Estimated by a model fitted to DFT

With surrogate r2SCAN+rVV10, we obtain for Cmcm CaAg(010) on P63/mmc Be(0001) a work of interfacial separation of 1.89 J/m2. Calculations on a rhombohedral CsICl₂(10-11)/orthorhombic YF₃(010) junction with surrogate r2SCAN+rVV10 yield a work of interfacial separation of 0.2 J/m2. With surrogate r2SCAN+rVV10, we obtain for an orthorhombic SrSnO₃(010)/rhombohedral NaLuS₂(10-14) junction a work of interfacial separation of 1.93 J/m2. With surrogate r2SCAN+rVV10, we obtain for a cubic ScAl₃(110)/cubic ZnSe(110) junction (remark: this method failed a lab check: work of separation) a work of interfacial separation of 1.51 J/m2. Calculations on an antifluorite Rh₂P(100)/cubic Laves phase YRh₂(111) junction with surrogate r2SCAN+rVV10 yield a work of interfacial separation of 4.21 J/m2. With surrogate r2SCAN+rVV10, we obtain for a tetragonal TiH₂(112)/cubic ScNiBi(110) junction (remark: this method failed a lab check: work of separation) a work of interfacial separation of 2.18 J/m2. Calculations on an orthorhombic Cu₃Sn(001)/rhombohedral Cs₂O(0001) junction with surrogate r2SCAN+rVV10 (remark: this method failed a lab check: work of separation) yield a work of interfacial separation of 0.46 J/m2. Calculations on P-6m2 ZrTe(10-10) on Cm InGa3N4(010) [wurtzite (11-20)] with surrogate r2SCAN+rVV10 (remark: this method failed a lab check: work of separation) yield a work of interfacial separation of 0.9 J/m2. Calculations on a tetragonal Hf₃Ge(100)/TiO₂(112) (I4₁/amd) junction with surrogate r2SCAN+rVV10 (remark: this method failed a lab check: work of separation) yield a work of interfacial separation of 2.39 J/m2. Calculations on an A15 W(111)/hexagonal Ho(0001) junction with surrogate r2SCAN+rVV10 yield a work of interfacial separation of 4.18 J/m2. Calculations on Fm-3m Cu(100) on P63/mmc Ti(10-11) with surrogate r2SCAN+rVV10 yield a work of interfacial separation of 3.92 J/m2. With surrogate r2SCAN+rVV10, we obtain for an orthorhombic TiSi(001)/rhombohedral BaSnF₆(11-20) junction (remark: this method failed a lab check: work of separation) a work of interfacial separation of 1 J/m2.